1. Au2 Ba1 O4 Pb1 in C2221, hydrogen at an interstitial site: ML-r2SCAN+rVV10 with HSE06 band edges (remark: further charges may be stable) transition level above valence band (0/-1) 1.26 eV
2. Ti3InBi in I4/mmm, (110) surface: ML-r2SCAN+rVV10 surface energy 1.22 J/m²
3. Ag2ZnSiS4 in I-4, I on S's site: ML-HSE06 hybrid DFT (remark: further charges may be stable) transition level above valence band (0/-1) 2.50 eV
4. Ca6 In6 La4 Ni7 Pb4 in C2: ML-DFT (PBEsol) bulk modulus 60 GPa
5. Ni1 Rh6 Ru1 in P4/mmm: ML-r2SCAN meta-GGA energy of formation 0.03 eV per atom
6. F12 Ge1 H6 Zn1 in R-3: ML-HSE06 hybrid DFT predicted band gap 8.48 eV
7. Ir8 Ti3 Zn1(112) slab in P4/mmm: ML-r2SCAN meta-GGA surface energy 2.65 J/m²
8. Al1 Mn4 Zr1 in F-43m: ML-r2SCAN meta-GGA energy of formation -0.11 eV per atom
9. C7H9FN2O2(001) slab in P-1: ML-r2SCAN+rVV10 surface energy 0.14 J/m²
10. S2 Sc3 Si1 in P-3m1, sulfur vacancy diffusion, path: the easiest: ML-r2SCAN on a learned potential's paths migration barrier 2.78 eV
11. Ni3(AsO4)2 (nickel arsenate) in P21/c: ML-r2SCAN+U energy of formation -1.40 eV per atom
12. Zr2Ni9Sb in P4/mmm: ML-r2SCAN meta-GGA bulk modulus 187 GPa
13. C17H16O4S2 in C2/c: ML-r2SCAN+rVV10 mean electron mass 6.8 electron masses
14. Al1 As3 K1 Li2 Na3 in P-1: ML-HSE06 hybrid DFT predicted band gap 1.69 eV
15. Ca2 Sc1 Y12 Zn15(112) slab in P4/mmm: an ML model of the study of adsorption in HSE06 (starting from r2SCAN's structures) adsorption energy of H by HSE06 -0.90 eV
16. CaSiO3 (calcium metasilicate) in P21/c, yttrium at the calcium position, growth conditions giving the lowest defect formation energy: ML-r2SCAN with HSE06 band edges (remark: further charges may be stable) formation energy with Fermi level in mid gap -0.96 eV
17. Hf7MgTa2Os4N4 in Pmma, (001) surface: ML-r2SCAN meta-GGA surface energy 1.42 J/m²
18. CsCuHgThSe4 in I-4, N on Se's site: an ML model of the study of a defect (r2SCAN, against HSE06's band edges) (remark: further charges may be stable) defect's formation energy in mid-gap, under the growth that favours it 3.47 eV
19. Rb3CaCu2F9 in P-3m1: ML-r2SCAN meta-GGA plasma frequency 0.70 eV
20. Al1 Mn1 O4 Sc1 in Pnma: ML-r2SCAN, quasi-harmonic to first order mean linear thermal expansion at 300 K by r2SCAN 7.8 10⁻⁶/K
21. Ba2 N2 Zn1 in I4/mmm, potassium at the barium position: ML-r2SCAN with HSE06 band edges (remark: further charges may be stable) transition level above valence band (+1/0) 0.05 eV
22. Ge1 O5 Sc2 in P-1, temperature: 300: ML-r2SCAN meta-GGA mean lattice thermal conductivity with one isotope of each element at 300 K by the Boltzmann equation in r2SCAN 8.9 W/(m K)
23. Ga2 Zn1 Zr1(130) slab in Cmcm: ML-r2SCAN meta-GGA work function 4.22 eV
24. Ge1 I4 Li2 in R-3m: ML-r2SCAN+rVV10 shear modulus 10.4 GPa